Estimated by a model fitted to DFT

monoclinic HfO2, Re–Ba complex (ReHf–BaHf) | ML-predicted HSE06 | binding energy (positive if they attract) (Ba_Hf(-2) + Re_Hf(0) → Ba_Hf–Re_Hf(-2)): 0.27 eV
α-quartz SiO2 (space group P3_221, No. 154), Ga–Fe complex (GaSi–FeSi) | ML-estimated HSE06 | binding energy (positive if they attract) (Fe_Si(+1) + Ga_Si(0) → Fe_Si–Ga_Si(+1)): 0.6 eV